All results below come from a machine-learned surrogate that estimates what the named method would give; none is a calculation or measurement. Some random noise has been added.

Method: ML-r2SCAN; property: relaxed work of adhesion; structure: Au(001) on scheelite-type HfGeO4(001) with 6.8e14 H atoms per square centimetre where the two meet (remark: not checked against measurements); value: 0.2 J/m2.
For Mg(0001) on B-ended MgB2(0001) (aluminium diboride structure) with 7.0 atoms/nm² of Cl between them (remark: not checked against measurements), ML-r2SCAN gives the relaxed work of separation as 2.7 J/m².
The ML-r2SCAN number for the relaxed film-substrate work of separation of the NiAl(110)/α-MoB-type WB(110) interface after the addition of 8.9 B atoms per square nanometre (remark: not checked against measurements) is 2.6 J/m2.
For reference, the ML-r2SCAN+rVV10 interfacial work of separation (both surfaces relaxed, impurity retained by the one that binds it more strongly) for Ir(111) on Na2O(111) (antifluorite structure) with S at 11.5 atoms per nm² between them (remark: this method failed a lab check: a work of adhesion's change between two substrates) is about 0.54 J/m2.
Going by ML-r2SCAN, the relaxed work of separation for an overlayer of Ga(010) on molybdenum disilicide-type WSi2(001) with 0.80 ML of F at the buried interface (remark: not checked against measurements) should be 0.0 J/m2.
In ML-r2SCAN+rVV10, the relaxed separation work associated with Ni(111) deposited over 1.3e15 Al atoms per square centimetre on X2 oxyorthosilicate-type Y2SiO5(-111) (remark: this method failed a lab check: a work of adhesion's change between two substrates) is 1.20 J/m².
Within the ML-r2SCAN approximation, the work of separation for Pd(111) in contact with ZnO(11-20) (wurtzite structure) across an interface containing 2.3e14 O atoms per square centimetre (remark: not checked against measurements) takes the value 1.0 J/m².
Applied to Hf-ended aluminium diboride-type HfB2(0001) covered first with 2.6 atoms of N per square nanometre and then with Cu(111) (remark: this method has passed no lab check, and failed one on pairs that react), ML-r2SCAN+rVV10 gives the work of separation (relaxed, with the impurity staying on whichever surface gives the lower energy) as about 3.6 J/m2.
In the case of In(101) deposited over 8.9 atoms/nm² of S on HfN(001) (rock salt structure) (remark: this method has passed no lab check, and failed one on pairs that react), the relaxed interfacial work of separation from ML-r2SCAN+rVV10 is about 1.8 J/m².
Result for Ag(001) on rutile-type MgF2(110) with 4.0 atoms/nm² of C trapped beneath the film (remark: this method failed a lab check: a work of adhesion's change between two substrates), ML-r2SCAN+rVV10 level, relaxed film-substrate work of separation: about 0.3 J/m².
Result for RuAl(110) in contact with rock salt-type TiC(001) across an interface containing N at 4.0 atoms per nm² (remark: not checked against measurements), ML-r2SCAN level, work of separation (relaxed separated slabs minus the joined interface, per unit area, with the impurity on its preferred side): 2.5 J/m2.
In this work, the interfacial work of separation (both surfaces relaxed, impurity retained by the one that binds it more strongly) for Ag(111) on α-MoB-type WB(112) with B at an areal density of 13.0 nm^-2 between them (remark: this method has passed no lab check, and failed one on pairs that react) at the ML-r2SCAN+rVV10 level is about 1.9 J/m².
The work of adhesion (energy per area to part the interface into relaxed surfaces, leaving the impurity where the energy is lower) obtained with ML-r2SCAN+rVV10 for a layer of Hf(0001) on a substrate of ZrO2(210) (polar orthorhombic hafnia structure) with 0.58 ML of H sandwiched between them (remark: this method failed a lab check: a work of adhesion's change between two substrates) is 1.74 J/m2.
The relaxed separation work for a layer of Pd(111) on a substrate of wurtzite-type ZnO(11-20) with O impurities at 1.4e15 cm⁻² sandwiched between them (remark: not checked against measurements), according to ML-r2SCAN, is 0.42 J/m2.
The ML-r2SCAN+rVV10 functional places the relaxed work of separation (impurity left on the energetically preferred surface) for TiN(001)/fluorite-type ThO2(110) with an amount of H equivalent to 0.38 ML between film and substrate (remark: this method failed a lab check: a work of adhesion's change between two substrates) at 1.04 J/m2.
Density functional theory with ML-r2SCAN+rVV10 puts the relaxed interfacial work of separation for the Sn(100)/anti-anatase-type Mo2N(100) boundary decorated with 3.0 C atoms per square nanometre (remark: this method has passed no lab check, and failed one on pairs that react) at 1.5 J/m².
